Machine-learning estimates, not calculations

surrogate HSE06 gives the N_O–Sc_Hf center in monoclinic HfO2 an E_b (neutral defects, positive means attraction) of 1.64 eV. estimated r2SCAN predicts that Au migration by the vacancy mechanism in SiC (F-43m) (3C, on Si's site, paired with a vacancy of Si, charge +1) has a migration barrier of 4.38 eV.